Machine-learning estimates, not calculations

formula & space group & system & theory & remark & result \\
\hline
HfZrO4 & Pc & complex of a B atom occupying a Zr site and a Ge atom occupying a Hf site, an ordered alloy & surrogate HSE06 & shallow levels aren't counted & thermodynamic -1/-3 level above the valence band 4.3 eV \\
wurtzite AlN & P63mc & manganese atom occupying an aluminum site paired with zirconium at an aluminum site & ML-estimated HSE06 & - & binding energy associated with Mn_Al(-1) + Zr_Al(+1) → Mn_Al–Zr_Al(0) 0.76 eV \\
monoclinic HfO2 & - & Hf monovacancy immediately neighbouring one La atom in place of a host Hf atom & ML-HSE06 & - & binding energy associated with La_Hf(-1) + v_Hf(-2) → La_Hf–v_Hf(-3) 0.77 eV \\
Y2O3 & Ia-3 & interstitial Lu carrying total charge +3, bixbyite & surrogate r2SCAN & - & diffusion barrier 1.93 eV \\